# Machine-learning estimates for materials that may not exist (not calculations)

At the ML-r²SCAN level, La2CuAu4Ge3 (P-4m2) shows a solar absorptance of an opaque sample of 43 %.
According to ML-r²SCAN, BiRuTe (P21/c) has an elastic modulus c13 of 61 GPa.
At the ML-r2SCAN+rVV10 level, Dy3Se4 (I-43d) (remark: probably metallic, and in good metals electrons carry most of the heat) shows a minimum lattice thermal conductivity of 0.52 W m⁻¹ K⁻¹.
At the ML-r²SCAN level, Va_O^{0} in RbLi6TaO6 (R-3m) (O-rich) shows an unrelaxed defect formation energy of 7 eV.
At the ML-r²SCAN level, La2Rh4CuSb3 (P-4m2) shows an estimated E_g (with SOC) of 0.0 eV.
At the ML-r²SCAN level, Mg9Al3Fe4Co6Ni2 (I-4c2) shows a universal anisotropy index A^U of 0.8.
According to ML-r2SCAN+rVV10, Va_In^{0} in InAl4Sb5 (Imm2) (In-rich) has an unrelaxed defect formation energy of 3.3 eV.
According to ML-r²SCAN, CaNi4Sb2 (P42/mnm) has an interband imaginary permittivity ε″ at 1.5 eV of 19.
According to ML-r²SCAN, Y4RhSeO2 (P2/m) has a minimum unscreened plasma energy over polarizations of 2.2 eV.
According to ML-r2SCAN+rVV10, NaSmO2 (R-3m) has a bulk modulus divided by modulus of rigidity of 1.7.
According to ML-r²SCAN, Co2Cu3Ni42Pd (P2/m) has a ρλ along the worst axis of 10 ×10⁻¹⁶ Ω m².
At the ML-r²SCAN level, Y4FeCu2V (R-3m) shows a mean atomic volume of 22 A^3/atom.
At the ML-r2SCAN+rVV10 level, C2/c SrAl4O7(100) on F-43m CuI(110) shows a dipole-induced potential shift at the interface of -1.3 eV.
According to ML-r²SCAN, CaRh3SnP (P-6m2) has an unscreened Drude ħω_p of 4.6 eV.
At the ML-r2SCAN+rVV10 level, amorphous W0.5Al0.29Zn0.21O2.145 (remark: a learned potential made the glass) shows a mean bond distance of 1.84 angstrom.
At the ML-HSE06+SOC level, In0.5Al0.5As/In0.3125Al0.6875As0.5Sb0.5 on AlAs0.25Sb0.75(001) shows an estimated band gap E_g of In0.5Al0.5As of 1.1 eV.
At the ML-r2SCAN+rVV10 level, NiH4B3H8 (Cmcm) shows an estimated V(dE_g/dV) of 2.0 eV.
According to ML-r²SCAN, KH2C5O4 (P-1) has a lattice vibrational free energy at 50 K of 154 meV per atom.
According to ML-r²SCAN, PdY2Al8 (C2/m) has an unscreened Drude ħω_p of 3.8 eV.
At the ML-r²SCAN level, Cr2AgSbS5 (Cmc21) shows an elastic modulus c66 of 27 GPa.
At the ML-r2SCAN+rVV10 level, amorphous Te54Nb28Ni18 oxide (remark: a learned potential made the glass) shows a mean bond distance of 1.97 angstrom.
According to ML-r²SCAN, RuSi3 (P21/m) has a figure of merit ρ_0λ of 42 ×10⁻¹⁶ Ω m².
At the ML-r2SCAN+rVV10 shifted to the HSE06 gap level, Tl6SeCl4 (P4/mnc) shows a n(E ⊥ c) at 589 nm of 2.9.
According to ML-r2SCAN+rVV10 shifted to the HSE06 gap, C11H10Rh4O3S2 (C2) has an estimated absorption edge offset above E_g of 0.07 eV.
According to ML-r²SCAN, Sc20Zr7N26 (R-3m) has a width of the hyperbolic frequency range of 0.00 eV.
At the ML-r2SCAN+rVV10 level, Va_O^{0} in HgSbO3 (Pnma) (O-rich) shows an unrelaxed defect formation energy of 2.8 eV.
At the ML-r²SCAN level, La3Ni2Pd2 (C2/m) shows a ΔH_f (incl. SOC) of -0.5 eV/atom.
At the ML-r²SCAN level, NdPdGe (Pnma) shows a mean imaginary dielectric constant ε₂ due to interband transitions at wavelengths of 800 to 2500 nm of 23.
According to ML-r²SCAN, Y16Mg6Zn3Ru2Pt9 (P1) has an interband imaginary permittivity ε″ at 1 eV of 37.
At the ML-r2SCAN+rVV10 level, GaPO4 (I222) shows a lattice vibrational free energy at 50 K of 94 meV per atom.
At the ML-r²SCAN level, Y2SbP (P4/mmm) shows a crystal binding energy relative to isolated atoms of 5.1 eV/atom.
According to ML-r2SCANh, BeGa2SiGeO8 (P21/m) has an estimated E_g^dir of 5.1 eV.